Estimated by a model fitted to DFT

Calculations on P on Hf's site next to interstitial Ni in monoclinic HfO2 (P21/c) with ML-estimated hybrid DFT (HSE06) (remark: shallow levels aren't counted) yield a (+2/+1) defect level above the top of the valence band of 2.74 eV. Calculations on interstitial nitrogen (Nᵢ) diffusion in carborundum (SiC) (P6₃mc) (4H, +2 charge state) with estimated DFT (r2SCAN) yield a migration barrier of 2.17 eV.